Approximate values from a learned model (not first-principles results).

non-crystalline (P₂O₅)₀.₄₇₃(HfO₂)₀.₂₉(ZnO)₀.₁₈₃(In₂O₃)₀.₀₅₃ by ML-r2SCAN+rVV10 (remark: a learned potential made the glass) -> mean coordination of the cations 4.55